Estimates from a network trained on simulations.

Al0.5625Ga0.4375As0.5P0.5/Al0.875Ga0.125As0.9375Sb0.0625 on AlP(001); ML-HSE06 + SOC (remark: this method failed a lab check); hole barrier from the first layer into the second -0.31 eV
cubic RbCl(100) with a cubic KCl(100) overlayer; ML-r2SCAN+rVV10 with HSE06 band edges; valence offset (film less substrate) -0.01 eV
amorphous Sb15As4Te81; ML-r2SCAN+D3 (remark: a learned potential made the glass); estimated gap without tail states 0.85 eV
LiAsF$_{6}$ (lithium hexafluoroarsenate) [R$\bar{3}$], O-for-F substitution (O$_\text{F}$), in the growth that favours it most; ML-r2SCAN with HSE06 band edges (remark: further charges may be stable); formation energy with Fermi level in mid gap 1.98 eV
monolayer SnO on Pt(100); ML-r2SCAN+rVV10; unrelaxed work of separation 2.82 J/m²
amorphous gallium-phosphorus-tellurium (5 at.% Ga, 8 at.% P and 87 at.% Te); ML-r2SCAN+rVV10 (remark: a learned potential made the glass); formation energy 0.09 eV/atom
CSiZr$_{3}$ [Cmcm], Si_Zr + Zr_Si antisite pair, charge: 0; ML-DFT-r2SCAN; energy to exchange two nearby atoms 5.21 eV
AgNi$_{3}$Ta$_{2}$ [P6$_{3}$/mmc]; ML-DFT-r2SCAN; plasma frequency 3.15 eV
Co(0001) coating on ThO$_{2}$(110); ML-r2SCAN+rVV10 with HSE06 band edges; electron barrier 2.95 eV
a-Si$_{23.5}$Al$_{8.7}$Zn$_{4}$O$_{63.9}$; ML-DFT-r2SCAN (remark: a learned potential made the glass); static dielectric constant 5.17
a-(Hf$_{0.85}$Sn$_{0.11}$Si$_{0.04}$)O$_{2}$; ML-DFT-r2SCAN (remark: a learned potential made the glass); static dielectric constant 17.8
Ba$_{2}$F$_{7}$In [P4/mbm]; ML-DFT-r2SCAN; hole mass 9.6 m_e
La$_{2}$O$_{11}$Ti$_{4}$ [R$\bar{3}$c], antisite La on the O sublattice (La$_\text{O}$); ML-DFT-HSE06 (remark: further charges may be stable); transition level above valence band (+1/0) 3.65 eV
ZnBeGe2N4 [I-4]; ML-DFT-r2SCAN; estimated band gap 2.95 eV
In$_{0.625}$Ga$_{0.375}$As$_{0.5625}$P$_{0.4375}$–In$_{0.375}$Al$_{0.625}$As$_{0.75}$P$_{0.25}$ heterointerface, (001) orientation, at the in-plane lattice constant of InP; ML-HSE06 + SOC (remark: this method failed a lab check); electron barrier from the first layer into the second 0.65 eV
a-Si$_{17.9}$La$_{15.9}$Ti$_{6}$O$_{38}$N$_{22.3}$; an ML model of a learned potential; density 4.63 g/cm³
amorphous Sb24Te57S9Se10; ML-r2SCAN with HSE06's shift (remark: a learned potential made the glass; this method failed a lab check); estimated Tauc gap 0.64 eV
Ge$_{2}$O$_{6}$Sn [P$\bar{3}$1m], N-for-O substitution (N$_\text{O}$); ML-r2SCAN with HSE06 band edges (remark: further charges may be stable); transition level above valence band (0/-1) 2.75 eV
amorphous Si44Sc37Al19 oxide; ML-DFT-HSE06 (remark: a learned potential made the glass); estimated gap with tail states 5.56 eV
LaPaTe$_{4}$ [R$\bar{3}$m], Mo-for-Pa substitution (Mo$_\text{Pa}$); ML-DFT-HSE06 (remark: further charges may be stable); transition level above valence band (+1/0) 0.07 eV
Ba$_{5}$In$_{13}$P$_{6}$Se$_{3}$Te$_{12}$ [P2$_{1}$]; ML-r2SCAN+rVV10; estimated band gap 0.00 eV
Ce$_{4}$GaN$_{3}$ [P6$_{3}$/mmc], (10$\bar{1}$1) surface plane; an ML model of the study of adsorption in HSE06 (starting from r2SCAN's structures); adsorption energy of H by HSE06 -0.90 eV
Ir$_{2}$La$_{2}$Ni [Cmce], neutral Ni-site vacancy (V$_\text{Ni}$), Ni-rich; ML-DFT-r2SCAN; formation energy 0.91 eV
Al$_{2}$N$_{3}$Ti$_{5}$ [R$\bar{3}$m], neutral Al-site vacancy (V$_\text{Al}$), Al-rich; ML-DFT-r2SCAN; formation energy 3.24 eV
a-Al$_{31.5}$Zr$_{14.8}$O$_{7}$N$_{46.7}$; ML-r2SCAN+rVV10 (remark: a learned potential made the glass); formation energy -1.69 eV/atom
Pd(111)/monolayer GaTe contact; ML-r2SCAN+rVV10; unrelaxed work of separation 1.44 J/m²
GeLu$_{2}$Sc$_{5}$Te$_{7}$ [P$\bar{3}$m1], neutral Te-site vacancy (V$_\text{Te}$), Te-rich; ML-DFT-r2SCAN; formation energy 3.78 eV
InGaAs (In fraction 0.5)–AlGaAs (Al fraction 0.5625) heterointerface, (001) orientation, at the in-plane lattice constant of GaAs; ML-HSE06 + SOC (remark: this method failed a lab check); hole barrier from the first layer into the second 0.50 eV
CdO$_{8}$Rb$_{2}$Si$_{3}$ [P1]; ML-DFT-r2SCAN; hole mass 11.4 m_e
PdSO$_{3}$ (palladium sulfite) [P2$_{1}$/m], (100) surface plane; ML-RPBE; adsorption energy of HCOO by RPBE 0.23 eV
LiLa3Ga10 [Pmmm], (100) surface; ML-r2SCAN+rVV10; surface energy 1.21 J/m2
HgMgTe (Hg fraction 0.3125)–CdMgTe (Cd fraction 0.5625) heterointerface, (001) orientation, at the in-plane lattice constant of CdTe; ML-HSE06 + SOC (remark: this method failed a lab check); hole barrier from the first layer into the second 0.04 eV